ML estimates for real and hypothetical materials (not calculations)

ML-r2SCAN meta-GGA gives amorphous B64Al27Ni9 (remark: a learned potential made the glass) a density of 4.2 g/cm³.

ML-r2SCAN+rVV10 gives melt-quenched amorphous (SiO₂)₀.₈₉₇(SrO)₀.₀₇₂(Al₂O₃)₀.₀₃₁ (remark: a learned potential made the glass) a density of 2.4 g/cm³.

ML-r2SCAN+rVV10 gives melt-quenched amorphous (SiO₂)₀.₇₁₈(In₂O₃)₀.₁₆₇(Nb₂O₅)₀.₁₁₅ (remark: a learned potential made the glass) a density of 3.7 g/cm³.

ML-r2SCAN+rVV10 predicts that melt-quenched amorphous (SnO₂)₀.₇₁₂(GeO₂)₀.₂₄₁(In₂O₃)₀.₀₄₇ (remark: a learned potential made the glass) has a density of 6.1 g/cm³.

ML-r2SCAN+rVV10 gives melt-quenched amorphous (SiO₂)₀.₅₄(HfO₂)₀.₄₆ (remark: a learned potential made the glass) a density of 5.2 g/cm³.

ML-r2SCAN+rVV10 predicts that amorphous Si71P21Al8 oxide (remark: a learned potential made the glass) has a density of 2.3 g/cm³.

ML-r2SCAN+rVV10 predicts that amorphous As19Sn17Se64 (remark: a learned potential made the glass) has a density of 4.7 g/cm³.

ML-r2SCAN+rVV10 predicts that melt-quenched amorphous (In₂O₃)₀.₁₅₆(ZnO)₀.₂₈₉(SiO₂)₀.₂₈₉(SnO₂)₀.₂₆₆ (remark: a learned potential made the glass) has a density of 5.4 g/cm³.

ML-r2SCAN meta-GGA gives a-Co₇₁Hf₈Si₄B₁₇ (at.%) (remark: a learned potential made the glass) a density of 9.2 g/cm³.

ML-r2SCAN meta-GGA gives amorphous Ni87B13 (remark: a learned potential made the glass) a density of 8.7 g/cm³.

ML-r2SCAN meta-GGA gives a-Ta₇₇Y₁₁W₆B₆ (at.%) (remark: a learned potential made the glass) a density of 14.1 g/cm³.

ML-r2SCAN+rVV10 gives melt-quenched amorphous Si₀.₅₅Zr₀.₂₈Ta₀.₁₇O₁.₇₈₇N₀.₁₉₉ (remark: a learned potential made the glass) a density of 4.2 g/cm³.

ML-r2SCAN+rVV10 predicts that melt-quenched amorphous Si₀.₈₃Hf₀.₁₇O₀.₄₇₈N₁.₀₁₅ (remark: a learned potential made the glass) has a density of 4.2 g/cm³.

ML-r2SCAN+rVV10 predicts that melt-quenched amorphous (HfO₂)₀.₄₉₇(Y₂O₃)₀.₂₀₈(La₂O₃)₀.₁₃₄(SiO₂)₀.₁₆₁ (remark: a learned potential made the glass) has a density of 6.7 g/cm³.

ML-r2SCAN+rVV10 predicts that melt-quenched amorphous Mg₁₆Ga₈Ge₃₈Se₃₈ (at.%) (remark: a learned potential made the glass) has a density of 4.6 g/cm³.

ML-r2SCAN+rVV10 gives melt-quenched amorphous Si₀.₆₁Hf₀.₂₄Zr₀.₁₅O₁.₂₆₃N₀.₄₉₁ (remark: a learned potential made the glass) a density of 4.7 g/cm³.